Estimates from a network trained on simulations for real and hypothetical materials (not first-principles results):

* K2AgBiI6 (space group R3, rhombohedral): ML-r2SCAN shifted to the HSE06 gap + spin-orbit coupling Abbe number Vd 4.74
* GaNbO4 (space group Pnc2, orthorhombic): ML-r2SCAN effective longitudinal optical phonon frequency 77.8 meV
* Nb3BMo2Ru2 (space group Pmma, orthorhombic): ML-r2SCAN (remark: probably metallic, and in good metals electrons carry most of the heat) minimum lattice contribution to the thermal conductivity 1.26 W m-1 K-1
* HY2FeC2 (space group P42/mnm, tetragonal): ML-r2SCAN energy by which FM order is favored over the best competing order -58 meV per magnetic atom
* CsGaP2 (space group Cmme, orthorhombic): ML-r2SCAN+rVV10 electron density-of-states effective mass 1.07 m_0
* C2As2Se6 (space group R-3, rhombohedral): ML-r2SCAN+rVV10 shifted to the HSE06 gap predicted offset of the absorption onset above the band gap 0.297 eV
* N12H18 (space group R-3, rhombohedral): ML-r2SCAN+rVV10 shifted to the HSE06 gap ordinary index no at 589 nm (E ⊥ c) 1.63
* RbCr5O8 (space group C2/m, monoclinic): ML-r2SCAN+U shifted to the HSE06 gap direct absorption onset at α = 10 μm⁻¹ 4.69 eV
* glassy B2O3-Al2O3-ZnO (molar ratio 56.9:26.6:16.5): ML-r2SCAN+rVV10 (remark: a learned potential made the glass) cation coordination number (mean) 3.58
* Ga7BAs8Se24 (space group Pmmm, orthorhombic): ML-r2SCAN+rVV10 and r2SCAN IR intensity summed over all modes 6822 km/mol
* Ga2(CN2)3 (space group P21/m, monoclinic): ML-r2SCAN effective longitudinal optical phonon frequency 63.1 meV
* Rb2ThS3 (space group C2/m, monoclinic): ML-r2SCAN+rVV10 shifted to the HSE06 gap direct absorption onset at α = 1 μm⁻¹ 4.08 eV
* Sr10MnNiO12 (space group C2/m, monoclinic): ML-r2SCAN+U predicted volume deformation potential of the band gap aV 2.59 eV
* YSc2SnF (space group P4/mmm): ML-r2SCAN atomisation energy per atom 4.82 eV/atom
* CdSiO3 (space group R-3c, rhombohedral), for T = 300 K: ML-r2SCAN c-axis lattice thermal conductivity 7.6 W m-1 K-1
* Sr3RhSi8 (space group R3m): ML-r2SCAN small-sphere absorption in water over the 700–1350 nm range 4.76 μm²/μm³